## In8As7P [F-43m], Se on As's site, in the growth that favours it most
ML-r2SCAN+rVV10 with HSE06 band edges results
remark: further charges may be stable
defect formation energy E^f for a mid-gap Fermi level: -0.3 eV

## monoclinic AlFHfO₃ [Pc]
ML-DFT-r2SCAN results
electron band mass: 2.4 m₀

## rhombohedral B₇P₇Si₂ [R3m]
ML-DFT-r2SCAN results
ε_s: 10

## monoclinic barium yttrium nitride (Ba₄Y₅N₁₈) [C2/m], (101) slab
ML-DFT-r2SCAN results
E_surf: 0.7 J/m^2

## Te in the Pt matrix (T = 650 K)
ML-DFT-r2SCAN results
free energy change per solute atom on segregation from the bulk to grain boundaries: -0.7 eV

## tetragonal rubidium vanadium bromide (RbVBr₆) [I-4], (123) slab
ML-r2SCAN+rVV10 results
E_surf: 0.2 J/m^2

## Hf2Ir2Ga [Immm]
ML-DFT-r2SCAN results
E_f: -0.9 eV/atom

## β-Al₀.₂₅In₀.₂₅Ga₁.₅O₃/β-Ga₁.₅In₀.₅O₃ interface grown on β-Ga₂O₃(010)
an ML model of a dielectric-dependent hybrid + SOC results
remark: this method failed a lab check
barrier height for electrons going from the first layer to the second layer: -0.5 eV